Estimated by a model fitted to DFT

Compound & Method & Work of separation per unit area [J/m2] \\
\hline
V₆Si₅(110) [Ibam]/PtCoO₂(112̄0) [R3̄m] stack & ML-predicted r²SCAN+rVV10 & 3.3 \\
indium monoselenide (0001) [R3m]/potassium manganese fluoride (111) [Pm3̄m] stack & ML-predicted r²SCAN+rVV10 & 0.24 \\